Estimates, from a fitted model

For each compound: ML-estimated band gap [eV]; ML-estimated shear modulus [GPa]; ML-estimated Debye temperature Θ_D [K]; ML-estimated enthalpy of formation ΔH_f [eV/atom]
Cd0.986Se0.755Sb0.0648Ga0.1943, 1.2 16.8 183 -0.51
Cd0.83Mn0.17Te, 1.8 13.3 153 -0.50
Zn0.2Hg0.8Se, 0.40 16.8 162 -0.33
NaTlTe2, 0.71 9.0 126 -0.52
MgSnHgS4, 2.2 21.0 231 -0.76
SrTiC0.1N1.9, 1.6 54 443 -1.49
Cd0.98Pd0.02S, 2.4 17.3 214 -0.76
Sc2S2O, 2.6 50 451 -2.77
K0.7Rb0.3F, 10.2 15.5 293 -2.93
CdGa1.94Al0.06Se4, 2.5 21.5 227 -0.76
Al0.95Ga0.05Sb0.7As0.3, 1.5 33.8 316 -0.35
Fe0.05Ga0.95FO, 5.1 65 506 -2.57
ErTi3B4O12, 1.9 66 589 -3.04
La0.97Pr0.03Br3, 5.3 13.6 180 -2.36
KYSiS4, 3.6 15.7 261 -1.66
CdI4K2, 3.6 5.2 109 -1.29
Mn10Ge16(La2O17)3, 3.3 47.7 412 -2.37
Ga4GeSe7 (Pc, monoclinic), 2.5 20.1 231 -0.69
Nb2CuPS10, 1.5 15.2 250 -0.64
BaSe0.92S0.08, 3.3 23.4 208 -2.33
Sn3Te2Br2O6 (C2/m, monoclinic), 2.4 20.8 220 -1.34
Rb2B4SiO9, 6.9 34.9 455 -2.75
Li2TiSeO6, 3.6 59 571 -2.07
SrSF, 2.8 28.9 325 -2.95